Machine-learning estimates, not calculations

Q: What does estimated r2SCAN give for diffusion of interstitial Hf in LiTaO₃ (R3c) (rhombohedral, net charge +4)?
A: The migration barrier is 3.59 eV.

Q: What does ML-estimated r2SCAN give for P migration by the vacancy mechanism in BeO (P63mc) (wurtzite, on O's site, paired with a vacancy of O, charge +1)?
A: The migration barrier is 3.09 eV.